We used a machine-learned model to estimate what the named method would give for every value below; these are not calculations or measurements. Some random noise has been added.

Entry for Al on a host lattice site at the ZrSi (FeB type)/Ge(001) interface (remark: an idealized interface): surrogate r2SCAN interface segregation energy (referenced to the dopant inside the semiconductor, negative if the best interface site attracts it) = -0.8 eV.
The neutral-state binding energy obtained with surrogate HSE06 for the P-on-S substitution immediately neighbouring an interstitial Mo atom in ZnS (F-43m) is about 3.6 eV.
The value we adopt for the surrogate r2SCAN segregation energy per atom (most stable interface position minus a position inside the semiconductor) of Mg substituting for Si where ZrW2 meets Si(110) (remark: an idealized interface) is about -3.7 eV.
Modelling Y2O3 (Ia-3) containing the Pt_i defect and one Zr atom in an interstitial position as nearest neighbours with surrogate HSE06, one finds that the pair stabilization energy (energy saved by combining two neutral defects into a neutral complex) is 2.9 eV.
Checked the surrogate HSE06 incremental interstitial binding energy for an extra Zr atom between lattice sites attached to a cluster of four Se substituted next to a vacancy in Si (remark: all defects neutral) and got 1.04 eV.
Modelling Au(111) on MnP-type NiGe(011) with 9.4 atoms/nm² of B between them (remark: not checked against measurements) with surrogate r2SCAN, one finds that the film-substrate work of separation (including relaxation, with the impurity remaining on the surface where it is more stable) is 1.2 J/m2.
Within the surrogate r2SCAN approximation, the relaxed work of separation for Cu(111) deposited over F impurities at 1.3e15 cm⁻² on In2O3(01-12) (corundum structure) (remark: not checked against measurements) takes the value about 0.7 J/m2.
If surrogate HSE06 is used for a pair of adjacent defects in silicon comprising Ti occupying one Si site and one Sc atom in place of a host Si atom, the resulting binding energy (energy released when two neutral defects form a neutral pair) is 2.4 eV.
Turning to Sb at a site normally held by N and an interstitial N atom in adjacent positions in the wurtzite AlN lattice, the surrogate HSE06 binding energy (cost of moving the two defects far apart, all species neutral) amounts to 2.2 eV.
Entry for Cu(111) on aluminium diboride-type MgB2(10-11) with Mn at 8.9 atoms per nm² between them (remark: this method has passed no lab check, and failed one on pairs that react): surrogate r2SCAN+rVV10 relaxed work of separation = about 3.2 J/m2.
Modelling a defect pair in silicon with a single vanadium interstitial next to the P-on-Si substitution (remark: all defects neutral) with surrogate HSE06, one finds that the defect-defect binding energy is 0.4 eV.
Within the surrogate HSE06 approximation, the binding energy (neutral pair relative to its separate neutral parts, positive if bound) for Bi occupying one Ge site directly beside Pt at an interstitial site in rutile GeO2 takes the value 0.6 eV.
Based on surrogate r2SCAN, the relaxed adhesion energy (work per area to split the interface, minimized over which surface keeps the impurity) for Nb(110) on LiTaO3(10-10) (lithium niobate structure) with 1.3e15 F atoms per square centimetre trapped beneath the film (remark: not checked against measurements) is estimated at 0.3 J/m².
Based on surrogate r2SCAN+rVV10, the interfacial work of separation for the Al(111)/B-ended aluminium diboride-type TaB2(0001) stack with an amount of Mg equivalent to 0.56 ML between the layers (remark: this method has passed no lab check, and failed one on pairs that react) is estimated at 2.1 J/m².
Based on surrogate HSE06, the defect-pair binding energy for Te at a site normally held by O paired with Cd substituting for Al at nearest-neighbour distance in Al2O3 (C2/m) (remark: all defects neutral) is estimated at 1.5 eV.
Surrogate HSE06 | the Sn3InV cluster in germanium | full dissociation energy (cost of separating the cluster into a vacancy and individual dopants, all neutral) | 2.5 eV
Modelling Nb(110) on Ta2C(01-11) (anti-CdI2 structure) with C at a dose of 1.3e15 cm^-2 trapped beneath the film (remark: this method has passed no lab check, and failed one on pairs that react) with surrogate r2SCAN+rVV10, one finds that the work of separation (relaxed separated slabs minus the joined interface, per unit area, with the impurity on its preferred side) is 3.5 J/m2.
Q: What is the surrogate r2SCAN+rVV10 work of adhesion (energy per area to part the interface into relaxed surfaces, leaving the impurity where the energy is lower) for Sb(0001) on TiSi2(111) (C54 structure) with a sheet density of 7.1e14 Si atoms per cm² where the two meet (remark: this method has passed no lab check, and failed one on pairs that react)? A: 0.65 J/m².
